## MgTcI3Br3 (space group C2/m)
ML-r2SCAN+rVV10 shifted to the HSE06 gap results
RI at 589 nm: 2.83

## MgY2HfO6 (space group R3)
ML-r2SCAN shifted to the HSE06 gap results
RI at 589 nm: 1.95

## BiHf8Zr7O32 (space group P1)
ML-r2SCAN shifted to the HSE06 gap results
RI at 589 nm: 2.27

## GaPaP2N6 (space group C2/c)
ML-r2SCAN shifted to the HSE06 gap results
RI at 589 nm: 2.43

## MnGeO4 (space group P21/c)
ML-r2SCAN+U shifted to the HSE06 gap results
RI at 589 nm: 2.52

## C11H10ClNO3 (space group P21)
ML-r2SCAN+rVV10 shifted to the HSE06 gap results
RI at 589 nm: 1.81

## Nb9Sn6Pb6O20F29 (space group P1)
ML-r2SCAN shifted to the HSE06 gap results
RI at 589 nm: 2.06

## C10H8BrN3O2Zn (space group P-1)
ML-r2SCAN+rVV10 shifted to the HSE06 gap results
RI at 589 nm: 1.88

## Ba6La2Co4O15 (space group Cc)
ML-r2SCAN+U shifted to the HSE06 gap results
RI at 589 nm: 2.09

## Y6WO12 (space group R-3)
ML-r2SCAN shifted to the HSE06 gap results
RI at 589 nm: 2.06

## LaSiIrO6 (space group P-31c)
ML-r2SCAN shifted to the HSE06 gap results
RI at 589 nm: 1.95

## NaAlTeO5 (space group C2/c)
ML-r2SCAN shifted to the HSE06 gap results
RI at 589 nm: 1.75

## Ta7GeH7S18 (space group P1)
ML-r2SCAN+rVV10 shifted to the HSE06 gap results
RI at 589 nm: 3.06

## Sr2SiTiO6 (space group I4/m)
ML-r2SCAN shifted to the HSE06 gap results
RI at 589 nm: 2.13

## Rb3AuCl2 (space group I4/mmm)
ML-r2SCAN+rVV10 shifted to the HSE06 gap results
RI at 589 nm: 1.85

## FrGeBrF2 (space group Cmcm)
ML-r2SCAN+rVV10 shifted to the HSE06 gap results
RI at 589 nm: 1.85

## YTiTa3O11 (space group C2)
ML-r2SCAN shifted to the HSE06 gap results
RI at 589 nm: 2.20

## O6H10Cu2P20 (space group P21/c)
ML-r2SCAN+rVV10 shifted to the HSE06 gap results
RI at 589 nm: 2.60

## Fe(BF4)2 (space group C2/m)
ML-r2SCAN+U+rVV10 shifted to the HSE06 gap results
RI at 589 nm: 1.40

## SrSiP4PtO16 (space group Pca21)
ML-r2SCAN shifted to the HSE06 gap results
RI at 589 nm: 1.80

## ErCrTeO6 (space group P-3)
ML-r2SCAN+U+rVV10 shifted to the HSE06 gap results
RI at 589 nm: 1.99

## Na3YBi2Se6 (space group C2/m)
ML-r2SCAN shifted to the HSE06 gap results
RI at 589 nm: 3.23

## (NH4)2PdBr6 (space group P21/c)
ML-r2SCAN+rVV10 shifted to the HSE06 gap results
RI at 589 nm: 3.04

## Ga12H8N2NaO8P (space group P-1)
ML-r2SCAN+rVV10 shifted to the HSE06 gap results
RI at 589 nm: 2.00